Machine-learning estimates, not calculations

α-Al2O3, P-on-Al substitution paired with an extra O atom between lattice sites at nearest-neighbour distance by ML-predicted HSE06 => equilibrium binding energy at mid-gap 2.48 eV
3C-SiC, Mn_i in charge state 0 by ML-estimated r2SCAN => hopping barrier for long-range diffusion 2.36 eV
monoclinic HfO2, I on O's site next to Y on Hf's site by ML-estimated HSE06 (remark: shallow levels aren't counted) => transition level above valence band (+2/0) 1.37 eV
HfZrO4 in Pc, nearest-neighbour configuration of substitutional Li on the Hf site and Li occupying one Hf site, an ordered alloy by ML-HSE06 => fixed-charge binding energy for Li_Hf(-3) + Li_Hf(-3) → Li_Hf–Li_Hf(-6) -1.14 eV
rutile TiO2, interstitially diffusing F [+1] by estimated HSE06 => migration barrier 1.94 eV
bulk 2H-MoS2, N_S substitution next to an yttrium atom occupying a molybdenum site by estimated HSE06 => binding energy for E_F pinned at the conduction band's bottom -0.55 eV
alpha-quartz SiO2 in P3221, H_i defect adjacent to the N interstitial by surrogate HSE06 (remark: shallow levels aren't counted) => ε(+1/0) − E_V 1.51 eV
zinc-blende GaP, 0 state of Zr atom at an interstitial site by ML-r2SCAN => kinetic barrier to long-range diffusion 1.55 eV
cubic CeO2, Ga_O-N_O pair by ML-HSE06 => energy lowering upon pairing, Ga_O(+5) + N_O(+1) → Ga_O–N_O(+6) 0.73 eV
zinc-blende InP, C in place of one In atom next to a Fe atom at an interstitial site by surrogate HSE06 => charge-conserving binding energy for C_In(+1) + Fe_i(0) + e⁻ → C_In–Fe_i(0) 0.99 eV
monoclinic ZrO2 in P21/c, one In atom in place of a host Zr atom adjacent to Nb occupying one Zr site by ML-estimated HSE06 => binding energy (positive if they attract) (In_Zr(-1) + Nb_Zr(0) → In_Zr–Nb_Zr(-1)) 0.07 eV
β-Si3N4, one Hf atom in place of a host Si atom as a nearest neighbour of an empty N lattice site by estimated HSE06 (remark: shallow levels aren't counted) => +3/+1 thermodynamic level (from VBM) 0.44 eV